Approximate values from a learned model for real and hypothetical materials (not first-principles results).

When cubic MgZnGe (space group F-43m) is calculated with ML-r2SCAN meta-GGA, the resistivity at 300 K is 36.4 μΩ cm.
When Ti15O14N7 (space group P-3) is calculated with ML-r2SCAN meta-GGA (remark: without LO-TO splitting), the highest zone-center phonon frequency is 752 cm⁻¹.